Approximate values from a learned model for materials that may not exist (not first-principles results).

| Compound | Functional | Remark | Estimated E_Tauc [eV] |
|---|---|---|---|
| Ge46S16Se38 glass | ML-r2SCAN with HSE06's shift | a learned potential made the glass; this method failed a lab check | 1.07 |
| glassy As36Hf60Sn4 | ML-r2SCAN with HSE06's shift | a learned potential made the glass; this method failed a lab check | 2.63 |
| Ta0.57Si0.23Hf0.2O2.285 glass | ML-r2SCAN with HSE06's shift | a learned potential made the glass; this method failed a lab check | 4.92 |
| amorphous Si42Li32Al23B3 oxide | ML-r2SCAN with HSE06's shift | a learned potential made the glass; this method failed a lab check | 6.52 |
| amorphous Zr70Ta20La10 oxide | ML-r2SCAN with HSE06's shift | a learned potential made the glass; this method failed a lab check | 4.97 |
| amorphous Ta25In13Te29Se33 | ML-r2SCAN with HSE06's shift | a learned potential made the glass; this method failed a lab check | 1.37 |
| Ti0.62Al0.38O1.81 glass | ML-r2SCAN with HSE06's shift | a learned potential made the glass; this method failed a lab check | 4.12 |
| HfAlZrOxNy glass (Hf:Al:Zr = 46:32:22, O:N = 53:47) | ML-r2SCAN with HSE06's shift | a learned potential made the glass; this method failed a lab check | 3.40 |
| P5Pb30Se52Te13 glass | ML-r2SCAN with HSE06's shift | a learned potential made the glass; this method failed a lab check | 1.22 |
| Al0.41Nb0.21Ti0.21Hf0.17O1.9 glass | ML-r2SCAN with HSE06's shift | a learned potential made the glass; this method failed a lab check | 4.28 |
| Te0.8Al0.2O1.9 glass | ML-r2SCAN with HSE06's shift | a learned potential made the glass; this method failed a lab check | 3.68 |
| amorphous In36Sn33Zn16Al15 oxide | ML-r2SCAN with HSE06's shift | a learned potential made the glass; this method failed a lab check | 2.39 |
| B17Ge18P54Sn11 glass | ML-r2SCAN with HSE06's shift | a learned potential made the glass; this method failed a lab check | 1.10 |
| amorphous Nb57Al29Si14 oxide | ML-r2SCAN with HSE06's shift | a learned potential made the glass; this method failed a lab check | 4.37 |
| Si0.69Ge0.31O2 glass | ML-r2SCAN with HSE06's shift | a learned potential made the glass; this method failed a lab check | 5.93 |
| HfMgOxNy glass (Hf:Mg = 74:26, O:N = 64:36) | ML-r2SCAN with HSE06's shift | a learned potential made the glass; this method failed a lab check | 3.61 |
| Ge61Sn4Te35 glass | ML-r2SCAN with HSE06's shift | a learned potential made the glass; this method failed a lab check | 0.30 |
| Se3Si10Ta6Te81 glass | ML-r2SCAN with HSE06's shift | a learned potential made the glass; this method failed a lab check | 0.72 |
| Sc0.39Hf0.35Ta0.26O1.935 glass | ML-r2SCAN with HSE06's shift | a learned potential made the glass; this method failed a lab check | 4.99 |
| amorphous Si96Zr4 oxynitride with 85% N | ML-r2SCAN with HSE06's shift | a learned potential made the glass; this method failed a lab check | 3.81 |
| Hf0.73Al0.22Si0.05O1.89 glass | ML-r2SCAN with HSE06's shift | a learned potential made the glass; this method failed a lab check | 5.62 |
| Ge44S18Sn18Te20 glass | ML-r2SCAN with HSE06's shift | a learned potential made the glass; this method failed a lab check | 0.43 |
| amorphous Al67Si29Zn4 oxide | ML-r2SCAN with HSE06's shift | a learned potential made the glass; this method failed a lab check | 5.61 |
| amorphous 49.2Ta2O5·41.3GeO2·9.5Al2O3 | ML-r2SCAN with HSE06's shift | a learned potential made the glass; this method failed a lab check | 4.89 |
| amorphous Te56Tl39Fe5 oxide | ML-r2SCAN with HSE06's shift | a learned potential made the glass; this method failed a lab check | 3.41 |
| As17Se75Te8 glass | ML-r2SCAN with HSE06's shift | a learned potential made the glass; this method failed a lab check | 1.28 |
| Al0.32Ti0.25Si0.22B0.21O1.735 glass | ML-r2SCAN with HSE06's shift | a learned potential made the glass; this method failed a lab check | 4.47 |
| Ta0.68Zn0.19Ti0.13O2.15 glass | ML-r2SCAN with HSE06's shift | a learned potential made the glass; this method failed a lab check | 4.48 |
| amorphous Si49B28Sr16Ti7 oxide | ML-r2SCAN with HSE06's shift | a learned potential made the glass; this method failed a lab check | 4.76 |
| As12In20S68 glass | ML-r2SCAN with HSE06's shift | a learned potential made the glass; this method failed a lab check | 2.08 |
| amorphous Si29Al29Mg25Zr17 oxynitride with 50% N | ML-r2SCAN with HSE06's shift | a learned potential made the glass; this method failed a lab check | 3.87 |
| Si0.75B0.19Al0.06O1.875 glass | ML-r2SCAN with HSE06's shift | a learned potential made the glass; this method failed a lab check | 7.91 |